Machine-learning estimates, not calculations

{"formula": "Ni(001) on top of molybdenum disilicide-structured MoSi₂(110)", "xc": "surrogate r²SCAN+rVV10", "remark": "this method has passed no lab check, and failed one on pairs that react", "interface separation energy [J m-2]": 4.57}
{"formula": "fcc Rh(100) grown on β-Ta₂N(0001)", "xc": "surrogate r²SCAN+rVV10", "work of separation per unit area [J m-2]": 6.99}
{"formula": "tetragonal BaNb₄O₆(001) grown on B2 VTc(110)", "xc": "surrogate r²SCAN+rVV10", "work of separation per unit area [J m-2]": 1.97}
{"formula": "tetragonal NbPd₃(001) grown on CsCl-type YbIn(111)", "xc": "surrogate r²SCAN+rVV10", "work of separation per unit area [J m-2]": 2.88}
{"formula": "tetragonal ZrH₂(101) grown on orthorhombic V₃B₄(001)", "xc": "surrogate r²SCAN+rVV10", "work of separation per unit area [J m-2]": 3.73}
{"formula": "tetragonal TiAl₃(101) grown on orthorhombic CuSbS₂(100)", "xc": "surrogate r²SCAN+rVV10", "remark": "this method failed a lab check: work of separation", "work of separation per unit area [J m-2]": 2}
{"formula": "cubic NaF(100) grown on orthorhombic BaCl₂(100)", "xc": "surrogate r²SCAN+rVV10", "work of separation per unit area [J m-2]": 0.22}
{"formula": "Pb(111) on top of wurtzite-structured AlN(112̄0)", "xc": "surrogate r²SCAN+rVV10", "remark": "this method failed its lab check", "interface separation energy [J m-2]": 0.68}
{"formula": "Im-3m Nb(110) on P-421m AgYTe2(001)", "xc": "surrogate r²SCAN+rVV10", "remark": "this method failed a lab check: work of separation", "work of separation per unit area [J m-2]": 1.77}
{"formula": "Pm-3m VTc(111) on Pm-3m CuAu3(111)", "xc": "surrogate r²SCAN+rVV10", "work of separation per unit area [J m-2]": 3.64}
{"formula": "tetragonal Ta₂B(101) grown on rhombohedral KLaTe₂(0001)", "xc": "surrogate r²SCAN+rVV10", "remark": "this method failed a lab check: work of separation", "work of separation per unit area [J m-2]": 0.56}
{"formula": "In(101) on top of scheelite-structured SrMoO₄(001)", "xc": "surrogate r²SCAN+rVV10", "remark": "this method failed a lab check: a work of adhesion's change between two substrates", "interface separation energy [J m-2]": 0.41}
{"formula": "hexagonal PbI₂(0001) grown on orthorhombic SnS(100)", "xc": "surrogate r²SCAN+rVV10", "work of separation per unit area [J m-2]": 0.24}
{"formula": "orthorhombic Pd₃S(111) grown on cubic NbC(100)", "xc": "surrogate r²SCAN+rVV10", "work of separation per unit area [J m-2]": 2.72}
{"formula": "Pnma LaYO3(110) on Pm-3m CsAu(110)", "xc": "surrogate r²SCAN+rVV10", "work of separation per unit area [J m-2]": 0.72}
{"formula": "hexagonal WSe₂(0001) grown on cubic Cu₃NbSe₄(110)", "xc": "surrogate r²SCAN+rVV10", "work of separation per unit area [J m-2]": 0.37}